ML-r2SCAN predicts that the triclinic Cu3InSrBa2S6(001) surface in P-1, #2 has an ionization potential of 3.95 eV.

ML-r²SCAN+rVV10 predicts that the monoclinic vanadium dioxide fluoride(10-1) surface in P2/c, #13 has an ionization potential of 9.06 eV.

ML-r²SCAN+U gives the monoclinic CuY3O6(001) surface in P2/m, #10 an ionization potential of 6.25 eV.

ML-r2SCAN predicts that the rhombohedral K2HfB2O6(10-11) surface in R-3m, #166 has an ionization potential of 4.67 eV.

ML-LDA gives the monoclinic scandium orthoniobate(010) surface in C2/c, #15 an ionization potential of 8.08 eV.

ML-r2SCAN gives the monoclinic Mg2Ge2O5(42-1) surface in Cm, #8 an ionization potential of 5.79 eV.

ML-r2SCAN predicts that the trigonal HfTh2O6(11-22) surface in P-3m1, #164 has an ionization potential of 6.25 eV.

ML-r2SCAN predicts that the orthorhombic NbAgO2F2(001) surface in Cmmm, #65 has an ionization potential of 6.75 eV.

ML-r2SCAN predicts that the trigonal In8SbP7(01-13) surface in P3m1, #156 has an ionization potential of 5.14 eV.

ML-r²SCAN+rVV10 predicts that the orthorhombic GaAu3BaS4(110) surface in C222_1, #20 has an ionization potential of 5.46 eV.

ML-r2SCAN gives the monoclinic HfIn4O8(20-1) surface in C2/m, #12 an ionization potential of 7.54 eV.

ML-r2SCAN predicts that the tetragonal Al2GeSe(110) surface in I-42d, #122 has an ionization potential of 5.19 eV.

ML-r2SCAN predicts that the monoclinic AuAlO3(001) surface in P2_1, #4 has an ionization potential of 7.09 eV.

ML-r2SCAN predicts that the orthorhombic SnPbO4(010) surface in Pmc2_1, #26 has an ionization potential of 7.86 eV.

ML-r2SCAN predicts that the monoclinic TaSr2Li3N4(10-1) surface in C2/c, #15 has an ionization potential of 2.47 eV.

ML-r2SCAN gives the tetragonal SnMgAg2Se4(110) surface in I-42m, #121 an ionization potential of 5.86 eV.

ML-r2SCAN predicts that the (10-1) surface of Li2Mg2HfS5 in C2/m has an ionization potential of 5.78 eV.

ML-r2SCAN predicts that the monoclinic FePSe(100) surface in P2_1/c, #14 has an ionization potential of 5.28 eV.

ML-r2SCAN predicts that the triclinic Nb2Ni4O9(100) surface in P-1, #2 has an ionization potential of 5.71 eV.

ML-r²SCAN+rVV10 predicts that the rhombohedral AgGaCr2O8(0001) surface in R-3, #148 has an ionization potential of 7.12 eV.

ML-r²SCAN+rVV10 gives the trigonal GaBaGeH(11-20) surface in P3m1, #156 an ionization potential of 3.67 eV.

ML-r²SCAN+rVV10 gives the rhombohedral AlMgSN(11-20) surface in R3m, #160 an ionization potential of 5.66 eV.

ML-r2SCAN predicts that the (10-11) surface of YPO4 in P31m has an ionization potential of 6.70 eV.

ML-r²SCAN+rVV10 gives the orthorhombic Mg3TeSe2(114) surface in Immm, #71 an ionization potential of 5.16 eV.